Task: estimate the ML model of the study of adsorption in HSE06 (starting from r²SCAN's structures) result for the (131) face of Ni15Pt20Rh10Au9 [P4/m].
Answer: sulfur adsorption energy calculated with the HSE06 hybrid functional -1.88 eV

Task: estimate the ML model of the study of adsorption in HSE06 (starting from r²SCAN+rVV10's structures) result for the (110) face of Hf3MgCu19Pd7 [Cmmm].
Answer: sulfur adsorption energy calculated with the HSE06 hybrid functional -2.25 eV

Q: What does ML-RPBE give for the (11-24) surface of RuIr3Zn12 [P-6m2]?
A: The COOH adsorption energy (RPBE) is -0.78 eV.

Q: What does ML-RPBE give for the (001) surface of WIr8Hg [I4/mmm]?
A: The E_ad of O using RPBE is 2.29 eV.

Task: estimate the ML-r²SCAN result for the (20-21) face of Y2TeS [P6_3/mmc].
Answer: hydrogen adsorption energy calculated with the r²SCAN functional -1.08 eV

Task: estimate the ML-RPBE result for the (001) surface of Ga5As3Se3 [Pmm2].
Answer: E_ad of C using RPBE 4.15 eV

Q: What does ML-r²SCAN give for the (110) surface of WMoSn4 [P4/mmm]?
A: The DFT-r2SCAN NH3 adsorption energy is -0.95 eV.

Q: What does an ML model of the study of adsorption in HSE06 (starting from r²SCAN+rVV10's structures) give for the (010) face of LiSn2As3 [Cc]?
A: The HCOO adsorption energy (HSE06) is -1.24 eV.

Q: What does an ML model of the study of adsorption in HSE06 (starting from r²SCAN+rVV10's structures) give for the (111) face of WB [Cmcm]?
A: The sulfur adsorption energy calculated with the HSE06 hybrid functional is -1.67 eV.

Q: What does an ML model of the study of adsorption in HSE06 (starting from r²SCAN's structures) give for the (112) face of ScGeO [P4/nmm]?
A: The OH adsorption energy (HSE06) is -1.03 eV.

Q: What does an ML model of the study of adsorption in HSE06+D4 (starting from r²SCAN's structures) give for the (11-22) face of HfTe [P-6m2]?
A: The energy of adsorption of hydrogen from D4-corrected HSE06 is -1.06 eV.

Q: What does ML-RPBE give for the (101) face of CoCuGe2 [Pmn2_1]?
A: The E_ad of H using RPBE is -0.13 eV.

Task: estimate the ML-RPBE result for the (101) surface of Ba2Ni2Ge [P-42m].
Answer: E_ad of N using RPBE -0.56 eV

Q: What does ML-RPBE give for the (10-14) surface of Cu5Ge2 [R-3m]?
A: The E_ad of H using RPBE is 0.02 eV.

Q: What does ML-RPBE give for the (110) face of MoTi12 [Im-3]?
A: The E_ad of Cl using RPBE is -2.64 eV.

Q: What does ML-BEEF-vdW, on RPBE's structures give for the (001) face of HfYCu [P4/nmm]?
A: The E_ads of CO (BEEF-vdW) is -2.75 eV.

Q: What does ML-r²SCAN give for the (110) face of La2ScIn [Pmmm]?
A: The fluorine adsorption energy calculated with the r²SCAN functional is -3.13 eV.

Task: estimate the ML-r²SCAN result for the (112) face of Ir3S4 [C2/m].
Answer: oxygen adsorption energy calculated with the r²SCAN functional 1.00 eV

Task: estimate the ML-RPBE result for the (211) face of Nb4RhSi [P4/mcc].
Answer: E_ad of H using RPBE -0.86 eV

Q: What does ML-r²SCAN give for the (001) surface of ZnIrGe [P4/nmm]?
A: The DFT-r2SCAN CH3 adsorption energy is 0.46 eV.

Q: What does an ML model of the study of adsorption in HSE06 (starting from r²SCAN's structures) give for the (110) face of Cu2MgGeTe3S [Cm]?
A: The fluorine adsorption energy calculated with the HSE06 hybrid functional is -0.33 eV.

Task: estimate the ML-RPBE result for the (10-10) face of Ta3GaRe2 [P6_3/mmc].
Answer: E_ad of N using RPBE -1.84 eV

Q: What does ML-r²SCAN give for the (100) face of Sr9Co3ReAu12 [Fdd2]?
A: The DFT-r2SCAN NH3 adsorption energy is -0.84 eV.

Task: estimate the ML-BEEF-vdW, on RPBE's structures result for the (0001) face of KLi6Ta4B16 [P6/mmm].
Answer: adsorption energy ΔE_H calculated with the BEEF-vdW functional -0.06 eV